Every entry in this file is a machine-learned estimate of what the listed functional would return, not a calculated or measured result. Some random noise has been added.

We consider the Cu interstitial as a nearest neighbour of substitutional Mo on the Al site in AlAs, for which the estimated HSE06 neutral binding energy (referenced to the two isolated neutral defects, positive if pairing is favoured) is 0.6 eV.
The estimated HSE06 functional places the pair binding energy (neutral charge states, negative if unbound) for the Pd_i defect paired with Mo at a site normally held by Ga at nearest-neighbour distance in GaN at about 1.6 eV.
[estimated HSE06] The neutral complex binding energy for SnO2 (P42/mnm) containing S substituting for O and substitutional Sb on the O site as nearest neighbours is about -0.5 eV.
The estimated HSE06 data give the neutral complex binding energy for a defect pair in GeO2 (P42/mnm) with the Co-on-Ge substitution next to La on the Ge sublattice as 0.3 eV.
Here the pair stabilization energy (energy saved by combining two neutral defects into a neutral complex) for the Cl-on-C substitution directly beside an extra O atom between lattice sites in C is given by estimated HSE06 as 4.0 eV.
The entry for a complex of the N interstitial and the Nb_i defect at nearest-neighbour separation in fluorite CaF2 records the estimated HSE06 binding energy (cost of moving the two defects far apart, all species neutral) as 8.78 eV.
This section concerns the 1NN complex of a single Zr interstitial with an extra Ti atom between lattice sites in bulk hexagonal BN, whose neutral-pair binding energy in estimated HSE06 is 2.2 eV.
Within estimated HSE06, the pairwise binding energy for an extra Na atom between lattice sites and an extra Cu atom between lattice sites on neighbouring sites in α-Al2O3 (remark: all defects neutral) comes to 0.9 eV.
[estimated HSE06] The defect binding energy (pair and separate parts all uncharged, positive means bound) for one vanadium atom adsorbed on the sheet and N occupying one Se site on neighbouring sites in monolayer MoSe2 is about 1.9 eV.
